Machine-learning estimates, not calculations

formula & functional & remark & ideal work of separation [J m-2] \\
\hline
Mo$_{5}$Si$_{3}$ (100)/MgB$_{2}$ (10$\bar{1}$0) & surrogate r2SCAN+rVV10 & - & 5.01 \\
P4/mbm Ta3B2(100) on P63/mmc Be(0001) & surrogate r2SCAN+rVV10 & - & 4.31 \\
TiSe (10$\bar{1}$0)/Ho (10$\bar{1}$1) & surrogate r2SCAN+rVV10 & - & 2.16 \\
TaSe$_{3}$ (10$\bar{2}$)/TaAs (001) & surrogate r2SCAN+rVV10 & - & 2.44 \\
AgTcO$_{4}$ (001)/ferroelectric orthorhombic HfO$_{2}$ (100) & surrogate r2SCAN+rVV10 & - & 1.78 \\
Fm-3m Ir(110) on Fm-3m Rb2Te(111) & surrogate r2SCAN+rVV10 & this method failed a lab check: work of separation & 1.09 \\
Sc$_{2}$Si$_{2}$O$_{7}$ (010)/TeO$_{2}$ (100) & surrogate r2SCAN+rVV10 & - & 0.99 \\
TiIr$_{3}$ (110)/GaSb (110) & surrogate r2SCAN+rVV10 & this method failed a lab check: work of separation & 2.99 \\
Pbam Y4C5(100) on Pm-3m ZrRu(110) & surrogate r2SCAN+rVV10 & - & 2.14 \\
FeAl$_{6}$ (001)/Li$_{3}$P (10$\bar{1}$0) & surrogate r2SCAN+rVV10 & this method failed a lab check: work of separation & 1.22 \\
Rh (100)/ZrRu (100) & surrogate r2SCAN+rVV10 & - & 5.53 \\
P4/mbm V3B2(100) on Pm-3m VTc(110) & surrogate r2SCAN+rVV10 & - & 5.56 \\
FeSn (10$\bar{1}$0)/ZrS$_{3}$ (001) & surrogate r2SCAN+rVV10 & this method failed a lab check: work of separation & 0.43 \\
Nb$_{2}$B$_{3}$ (010)/PtSn$_{2}$ (111) & surrogate r2SCAN+rVV10 & - & 2.48 \\
BaH$_{2}$ (001)/AgGaSe$_{2}$ (101) & surrogate r2SCAN+rVV10 & - & 0.73 \\
I4/m Ti5Se4(110) on I4/mmm Sr4P2O(001) & surrogate r2SCAN+rVV10 & this method failed a lab check: work of separation & 0.73 \\